Estimates for ideal, clean interfaces

When P6₃mc BeO(112̄0) on Fm3̄m Mg₂Si(110) is calculated with estimated r2SCAN+rVV10, the work of separation is 0.37 J/m².
When the CoAl(110)/Ca-terminated orthorhombic perovskite-type CaZrO₃(010) interface is calculated with estimated r2SCAN+rVV10 (remark: this method failed a lab check: a work of adhesion's change between two substrates), the work of separation is 1.01 J/m².
We ran estimated r2SCAN+rVV10 on P2₁/c Co₂Al₉(101) on Fm3̄m InTe(110) and found that its work of separation is 1.51 J/m².
We ran estimated r2SCAN+rVV10 on Pbam Ru5Si3(010) on P4/mmm FePd(001) and found that its work of separation is 4.84 J/m².
When Pm3̄n Nb₃Sn(100) on P6/mmm YGa₂(0001) is calculated with estimated r2SCAN+rVV10, the work of separation is 2.94 J/m².
When Fm3̄m KCl(110) on P4̄m2 AlInP₂(001) [zincblende (100)] is calculated with estimated r2SCAN+rVV10, the work of separation is 0.47 J/m².
When P4₂/mnm IrO₂(101) on P4/mmm FePt(001) is calculated with estimated r2SCAN+rVV10, the work of separation is 4.04 J/m².
We ran estimated r2SCAN+rVV10 on P63/mmc C(0001) on P6/mmm LaZn5(0001) and found that its work of separation is 0.64 J/m².
We ran estimated r2SCAN+rVV10 on P6/mmm AlB2(0001) on Pnma ThSe2(001) (remark: this method failed a lab check: work of separation) and found that its work of separation is 1.02 J/m².
When Pnma PtGe(101) on Im3̄m Na(110) is calculated with estimated r2SCAN+rVV10, the work of separation is 1.62 J/m².
We ran estimated r2SCAN+rVV10 on Fm-3m Pt(100) on Fm-3m CoSi2(111) and found that its work of separation is 4.53 J/m².
When Pm-3n V3Si(110) on C2/m Sc2Si2O7(010) is calculated with estimated r2SCAN+rVV10 (remark: this method failed a lab check: work of separation), the work of separation is 2.14 J/m².
We ran estimated r2SCAN+rVV10 on P63/mmc Be(0001) on P4/mmm TiAl(101) and found that its work of separation is 3.34 J/m².
We ran estimated r2SCAN+rVV10 on R3̄c LaAlO₃(101̄4) on R3̄ ZnSnF₆(011̄2) and found that its work of separation is 1.43 J/m².
We ran estimated r2SCAN+rVV10 on P4̄2₁c Pd₄S(001) on Im3̄m Nb(110) and found that its work of separation is 4.39 J/m².
When Pm-3n W(100) on P4/nmm HfSiS(001) is calculated with estimated r2SCAN+rVV10, the work of separation is 2.53 J/m².
We ran estimated r2SCAN+rVV10 on Pm3̄m TiRe(110) on Cmcm NiB(110) and found that its work of separation is 4.67 J/m².
We ran estimated r2SCAN+rVV10 on R32 Ni₃S₂(213̄1) on Fm3̄m Cu(111) and found that its work of separation is 1.8 J/m².
We ran estimated r2SCAN+rVV10 on Cmcm NiB(010) on P2₁2₁2₁ BaGeO₃(001) (remark: this method failed a lab check: work of separation) and found that its work of separation is 0.73 J/m².
We ran estimated r2SCAN+rVV10 on the Cu(111)/MnP-type NiSi(111) interface (remark: this method has passed no lab check, and failed one on pairs that react) and found that its work of separation is 2.99 J/m².
When Ia3̄ Ho₂O₃(110) on Cmc2₁ BaZnF₄(010) is calculated with estimated r2SCAN+rVV10, the work of separation is 1 J/m².
When Fm3̄m ThP(100) on Fd3̄m Ti₂C(100) is calculated with estimated r2SCAN+rVV10, the work of separation is 2.25 J/m².
We ran estimated r2SCAN+rVV10 on P6/mmm MgB₂(101̄0) on Pm3̄m ScAl₃(110) and found that its work of separation is 3.5 J/m².
When Fm-3m Rh(100) on Fm-3m Ir2P(100) is calculated with estimated r2SCAN+rVV10, the work of separation is 6.03 J/m².